Surrogate-model predictions

baddeleyite-type HfO2, phosphorus–lanthanum defect pair (P_Hf–La_Hf) by ML-estimated HSE (remark: shallow levels aren't counted) -> (0/2−) transition level above the valence band 4.34 eV
A-type La2O3, carbon–aluminum defect pair (C_La–Al_La) by ML-HSE (remark: shallow levels aren't counted) -> (3+/2+) triple donor level above the valence band 0.58 eV
alpha-quartz SiO2 in P3_221, zinc–gallium defect pair (Zn_Si–Ga_Si) by ML-predicted HSE (remark: shallow levels aren't counted) -> (0/−) acceptor level above the valence band 1.8 eV
monoclinic ZrO2 in P21/c, N on O's site next to interstitial Fe by ML-HSE (remark: shallow levels aren't counted) -> (0/−) acceptor level above the valence band 4.02 eV
α-Al2O3 in R-3c, Si on Al's site next to interstitial Ni by estimated HSE (remark: shallow levels aren't counted) -> (2+/+) double donor level above the valence band 3.75 eV
4H-SiC in P6_3mc, fluorine–chlorine defect pair (F_i–Cl_i) by surrogate HSE (remark: shallow levels aren't counted) -> (2+/0) transition level above the valence band 0.63 eV
monoclinic Ga2O3, complex formed by a vanadium interstitial defect and carbon on the oxygen site by ML-predicted HSE (remark: shallow levels aren't counted) -> (+/0) donor level above the valence band 3.56 eV
zinc blende Si0.5Ge0.5, phosphorus–bismuth defect pair (P_Ge–Bi_Si), an ordered alloy by ML-predicted HSE (remark: shallow levels aren't counted) -> (2+/0) transition level above the valence band 0.43 eV
2H-AlN, tantalum–gallium defect pair (Ta_Al–Ga_Al) by estimated HSE (remark: shallow levels aren't counted) -> (−/2−) double acceptor level above the valence band 5.46 eV
Si-I, selenium–antimony defect pair (Se_Si–Sb_Si) by ML-predicted HSE (remark: shallow levels aren't counted) -> (+/0) donor level above the valence band 1.02 eV